Task: estimate the ML-r2SCAN result for STiSi3 (space group P63/mmc).
Answer: v_t 4.24 km/s